Predictions of a model fitted to DFT for known or invented materials:

With ML-r2SCAN+rVV10, we obtain for Cr2Te in Pnma an energy by which FM order is favored over the best competing order of -162 meV per magnetic atom.
Calculations on BRh12Ru4Ti in Cmmm with ML-DFT-r2SCAN yield an absolute spin polarisation at the Fermi level of 1 %.